formula  symmetry  functional  result
CaGa₂Si₂O₈  P-3c1, no. 165  ML-hybrid DFT (HSE06)  estimated Eg (direct) 6.0 eV
Ga3SiRh3S9O2  R-3  ML-r²SCAN + spin-orbit coupling  energy separation of the spin-split conduction bands 0 meV
CaIr₂In₂  I4/mmm, no. 139  ML-DFT (r2SCAN)  elastic modulus (E) 78 GPa
NbV2FeRh  P-1  ML-DFT (r2SCAN)  interband ε2 at 1.5 eV 42
LaCoBN  P4/nmm, no. 129  ML-DFT (r2SCAN)  vibrational free energy F_vib at T = 100 K 60 meV atom⁻¹
Cr3RhSe2S2  Cmm2  ML-DFT (r2SCAN)  Poisson's ratio σ 0.28
HfFe₂Ir₅  I4/mmm, no. 139  ML-DFT (r2SCAN)  degree of transport spin polarisation 6 %
CaLaN₄  I4₁/amd, no. 141  ML-DFT (r2SCAN)  ρ 4.5 g/cc
ordered ScAs₀.₅P₀.₅  R-3m, no. 166  ML-DFT (r2SCAN)  spectral width of the indefinite-permittivity range 0.00 eV
TbCu2GeSn  P4/nmm  ML-DFT (r2SCAN)  interband ε2 at 2 eV 19
Ti₂NbSi₄  Immm, no. 71  ML-DFT (r2SCAN)  C66 144 GPa
CsKGeH4  Pmn21  ML-r²SCAN+rVV10  electron effective mass along c 0.6 m0